A fitted model's guesses for known or invented materials:

Cs3InAs2 (P21/c) was studied in ML-DFT-HSE06, where its predicted band-gap energy equals 1.3 eV.
LuCuSe2 (#113) was studied in ML-DFT-r2SCAN, where its effective mass of electrons equals 0.4 m₀.
Interstitial Mg (Mg_i) diffusion in Mg3Ge (#223) (path: the easiest) was studied in ML-r2SCAN on a learned potential's paths, where its E_mig equals 0.0 eV.
Within ML-DFT-r2SCAN, GdFeNi (Imma) is found to have a G-modulus of 42 GPa.
ZnAl2I8 (#12) was studied in ML-r2SCAN+U+rVV10, where its effective mass of electrons equals 0.8 m₀.
a-Li2O–ZrO2–P2O5 (29.7 mol% Li2O, 55.1 mol% ZrO2, 15.2 mol% P2O5) was studied in ML-DFT-r2SCAN (remark: a learned potential made the glass), where its static relative permittivity equals 13.
Within ML-DFT-r2SCAN, ScAt (#225) is found to have an average linear thermal expansion coefficient at 300 K of 22 ppm/K.
The (01-12) face of I8Ga7TiO16 (#166) was studied in ML-DFT-r2SCAN, where its surface energy per unit area equals 0.3 J/m².
Cd(OH)Br (cadmium hydroxide bromide) (#164) was studied in ML-r2SCANh (remark: without LO-TO splitting), where its highest Γ-point phonon frequency equals 3710 1/cm.
Within ML-r2SCAN with HSE06 band edges, N on O's site in MgZnO2 (Pmc21) (remark: further charges may be stable) is found to have a (−1/0) thermodynamic transition level above the valence band edge of 2.5 eV.
The Fe_Ga + Ga_Fe antisite pair in Fe3Ga (#194) (charge: 0) was studied in ML-DFT-r2SCAN, where its swap energy ΔE_swap for two nearby atoms equals 1.2 eV.
a β-(Al0.375Ga0.625)2O3/β-(Al0.625Ga0.375)2O3 heterostructure, pseudomorphic on β-AlIn0.25Ga0.75O3(001) was studied in an ML model of a dielectric-dependent hybrid + spin-orbit coupling (remark: this method failed a lab check), where its conduction-band offset (β-Al1.25Ga0.75O3 minus β-Al0.75Ga1.25O3) equals 0.5 eV.